crystal; symmetry; case; theory; remark; result
Hf4P3; Pm-3m; -; ML-r2SCAN; -; predicted energy band gap 0.00 eV
ReO3 deposited on InAlAs2 (001); -; -; ML-r2SCAN; -; specific interfacial energy -2.32 J/m^2
Y4N2Te3; P21/c; -; ML-r2SCAN+rVV10; -; CBM effective mass 1.75 m₀
amorphous Si0.13Sb0.17Se0.7; -; -; ML-r2SCAN+D3; a learned potential made the glass; formation energy per atom -0.22 eV per atom
LuNi2O5; Pbam; (010) surface, from the bulk band edges; ML-HSE06; -; valence band maximum below the vacuum level 7.77 eV
BaTlCuO2; Cmme; -; ML-r2SCAN+rVV10; -; CBM effective mass 0.53 m₀
NbTe2 homobilayer (parent space group 160); -; -; ML-r2SCAN+rVV10; this method failed a lab check; work of separation W_sep 0.452 J/m^2
Ag (100)/RbCl (100) interface, coincidence cell 2; -; -; ML-r2SCAN+rVV10 with HSE06 band edges; this method failed a lab check; Φ_Bn 2.39 eV
NdOF; P4/nmm; O-site vacancy, optimal growth conditions for forming the defect; ML-r2SCAN with HSE06 band edges; further charges may be stable; ΔH_f (E_F = E_VBM + E_g/2) -1.25 eV
amorphous In47W24Ga16Al13 oxide; -; -; ML-r2SCAN+rVV10; a learned potential made the glass; formation energy per atom -2.13 eV per atom
ZrNbCNO; P-4; 300 K; ML-r2SCAN; -; monoisotopic lattice thermal conductivity 13.3 W/m·K
Cs3AcNb2O8; P-3m1; -; ML-r2SCAN; -; CBM effective mass 0.62 m₀
amorphous Al0.64Ge0.23Sr0.08Ti0.05O1.6; -; -; ML-r2SCAN; a learned potential made the glass; formation energy per atom -2.90 eV per atom
Rb7Na7Tl2Br16; P4/mmm; -; ML-r2SCAN+rVV10; -; G-modulus 10.0 GPa
interface of In0.6875Ga0.3125As0.3125P0.6875 with Al0.6875Ga0.3125As0.5625P0.4375 grown on InP(001); -; -; ML-HSE06+SOC; this method failed a lab check; conduction band step from the first layer to the second layer 0.30 eV
CaWO4 (001)/Bi (01-12) interface, coincidence cell 3; -; -; ML-r2SCAN+rVV10; this method failed a lab check; W_sep 0.33 J/m^2
Fe3C2(110) surface; P4/mbm; -; ML-PBEsol; -; surface energy per unit area 2.03 J/m^2
Li2CO3 (001) with a Nb (110) overlayer; -; -; ML-r2SCAN+rVV10 with HSE06 band edges; -; Φ_Bn 2.72 eV
Ag8Zn2Ga; C2/m; -; ML-r2SCAN; -; G-modulus 24.9 GPa
TaC deposited on 3C-SiC (110); -; -; ML-r2SCAN with HSE06 band edges; this method failed a lab check; Φ_Bn 0.40 eV
RbTbCaS3; Cmcm; -; ML-r2SCAN; 4f levels left out; predicted energy band gap 2.79 eV
Sr3GaO5(110) surface; F-43m; -; ML-RPBE; -; E_ads(H) from RPBE -2.23 eV
interface of BaxPb1−xZrO3 (x = 0.5) with KTaO3 grown on PrScO3(001); -; -; an ML model of a dielectric-dependent hybrid+SOC; this method failed a lab check; conduction band step from the first layer to the second layer -1.10 eV
SrZn2GaSn(100) surface; Cmcm; -; ML-r2SCAN; -; energy of chlorine adsorption with the regularized-restored SCAN (r²SCAN) functional -2.11 eV